A fitted model's guesses for real and hypothetical materials

- Ca2MgZnN (P4/mmm): ML-r²SCAN interband part of Im ε(ω) at a photon energy of 5 eV 3.76
- Pd7SnZn3Sc2Y3 (Pbam, orthorhombic): ML-r²SCAN interband part of Im ε(ω) at a photon energy of 5 eV 7.76
- SnCo2Ta2 (P4/mbm, tetragonal): ML-r²SCAN interband part of Im ε(ω) at a photon energy of 5 eV 12.5
- Au3Ca (R-3m, rhombohedral): ML-r²SCAN interband part of Im ε(ω) at a photon energy of 5 eV 5.00
- YNi2Be3 (P6/mmm): ML-r²SCAN interband part of Im ε(ω) at a photon energy of 5 eV 6.13
- Sr3HfZr (Cmcm): ML-r²SCAN interband part of Im ε(ω) at a photon energy of 5 eV 2.58
- lanthanum trialuminide (Fm-3m, cubic): ML-r²SCAN interband part of Im ε(ω) at a photon energy of 5 eV 6.92
- Cu2ScAs2 (P-3m1, trigonal): ML-r2SCAN+rVV10 interband part of Im ε(ω) at a photon energy of 5 eV 8.48
- InZnMg14 (P4/mmm, tetragonal): ML-r²SCAN interband part of Im ε(ω) at a photon energy of 5 eV 0.594
- ZnPrGe (P63/mmc, hexagonal): ML-r²SCAN interband part of Im ε(ω) at a photon energy of 5 eV 9.9
- Mg7Ga (P-3m1): ML-r²SCAN interband part of Im ε(ω) at a photon energy of 5 eV 0.664
- Au5Sr (F-43m, cubic): ML-r²SCAN interband part of Im ε(ω) at a photon energy of 5 eV 4.97
- CuGa2Al2Nb6Ta2 (P4mm, tetragonal): ML-r²SCAN interband part of Im ε(ω) at a photon energy of 5 eV 11.1
- PrTePO (P4/nmm, tetragonal): ML-r²SCAN interband part of Im ε(ω) at a photon energy of 5 eV 6.77
- Al5PdNiSr (Imm2, orthorhombic): ML-r²SCAN interband part of Im ε(ω) at a photon energy of 5 eV 5.86
- Ir2W5V (P-4m2, tetragonal): ML-r²SCAN interband part of Im ε(ω) at a photon energy of 5 eV 15.3
- Ir2RhCr (Amm2, orthorhombic): ML-r²SCAN interband part of Im ε(ω) at a photon energy of 5 eV 8.7
- ZnPd4Ni3 (Fddd, orthorhombic): ML-r²SCAN interband part of Im ε(ω) at a photon energy of 5 eV 5.46
- ZnRh2Ca2 (Immm, orthorhombic): ML-r²SCAN interband part of Im ε(ω) at a photon energy of 5 eV 4.49
- HfAsCTe (P-3m1, trigonal): ML-r²SCAN interband part of Im ε(ω) at a photon energy of 5 eV 10.5
- InRu3Y4 (P4/mmm, tetragonal): ML-r²SCAN interband part of Im ε(ω) at a photon energy of 5 eV 8.7
- Zn2Co3Pt11 (R-3): ML-r²SCAN interband part of Im ε(ω) at a photon energy of 5 eV 5.65
- ZrRhPtGa (I-4m2): ML-r²SCAN interband part of Im ε(ω) at a photon energy of 5 eV 12.4
- BiScPd6 (P4/mmm, tetragonal): ML-r²SCAN interband part of Im ε(ω) at a photon energy of 5 eV 7.44
- La3Pu4S8 (C2/m): ML-r²SCAN interband part of Im ε(ω) at a photon energy of 5 eV 5.33
- IrPtNbV (I4/mmm, tetragonal): ML-r²SCAN interband part of Im ε(ω) at a photon energy of 5 eV 11.8
- MoNb3Ti16Hf4 (P4/m, tetragonal): ML-r²SCAN interband part of Im ε(ω) at a photon energy of 5 eV 8.6
- Ru3PtHf4 (I4/mmm, tetragonal): ML-r²SCAN interband part of Im ε(ω) at a photon energy of 5 eV 13.6
- LuFe2Sn2Pd3C2 (I-4m2): ML-r²SCAN interband part of Im ε(ω) at a photon energy of 5 eV 8.04
- Zn2PtBa3 (Pnma, orthorhombic): ML-r²SCAN interband part of Im ε(ω) at a photon energy of 5 eV 3.46
- GaZn12Y3 (P4/mmm, tetragonal): ML-r²SCAN interband part of Im ε(ω) at a photon energy of 5 eV 6.48
- Ag2Na (Fd-3m, cubic): ML-r²SCAN interband part of Im ε(ω) at a photon energy of 5 eV 2.53